Machine-learning estimates, not calculations

When C2/m NbAs2(20-1) covered by P63/mmc Hf(0001) is calculated with ML-predicted r2SCAN+rVV10, the work of separation (WoS) is 3.69 J/m^2.
We ran ML-predicted r2SCAN+rVV10 on Co(0001) on a MoB2(10−14) substrate (remark: this method has passed no lab check, and failed one on pairs that react) and found that its interfacial cleavage energy is 3.96 J/m^2.